Machine-learning estimates, not calculations

The Sn_In substitutional defect adjacent to the Re-on-Ga substitution in In0.5Ga0.5As, with In and Ga in alternate (001) planes (the real alloy is mostly random) was studied in ML-HSE06 (remark: shallow levels aren't counted), where its thermodynamic +2/+1 level above the valence band equals 0.18 eV.
Y substituting for Hf next to the Ag-on-Hf substitution in monoclinic HfO2 was studied in ML-HSE06, where its binding energy evaluated at the conduction band's bottom equals -0.48 eV.
Within surrogate HSE06, a single Pd atom replacing Si as a nearest neighbour of Bi occupying one C site in 4H-SiC (space group P63mc) (remark: shallow levels aren't counted) is found to have a (+3/+2) level measured from the valence band maximum of 0.01 eV.
Within ML-estimated HSE06, substitutional B on the Ga sublattice next to a K_i interstitial in wurtzite GaN is found to have a binding energy (positive if they attract) (B_Ga(0) + K_i(+1) → B_Ga–K_i(+1)) of 0.34 eV.
Within ML-estimated HSE06, Ag on Zn's site next to As on Se's site in zinc-blende ZnSe is found to have a binding energy (attraction positive) for Ag_Zn(-1) + As_Se(-1) → Ag_Zn–As_Se(-2) of -0.49 eV.
Fe migration by the interstitial mechanism in LiTaO3 (space group R3c) (rhombohedral, charge +1) was studied in estimated r2SCAN, where its kinetic barrier to long-range diffusion equals 1.24 eV.
Within ML-estimated HSE06, the 1NN complex of one Fe atom in an interstitial position with the Si interstitial in silicon (remark: shallow levels aren't counted) is found to have a E_C − ε(+2/+1) of 0.99 eV.
Interstitial Mo atoms in charge state 0 in AlAs (space group F-43m) (zinc-blende) was studied in ML-estimated r2SCAN, where its migration enthalpy equals 1.44 eV.
Within ML-HSE06, Ga substituting for Al next to Li in place of one Al atom in α-Al2O3 (remark: shallow levels aren't counted) is found to have a ε(0/-1) above the valence band maximum of 1.19 eV.
A vacancy of Ge next to interstitial Be in zinc-blende SiGe (space group F-43m) (an ordered alloy) was studied in ML-estimated HSE06, where its association energy for v_Ge(0) + Be_i(0) → v_Ge–Be_i(0) equals 2.31 eV.
Within ML-predicted r2SCAN, the +1 state of interstitial K in CaF2 (fluorite-type) is found to have a diffusion barrier of 2.04 eV.
A V_Si vacancy beside Fe at a Si site in β-Si3N4 was studied in estimated HSE06 (remark: shallow levels aren't counted), where its -1/-2 level relative to the VBM equals 1.69 eV.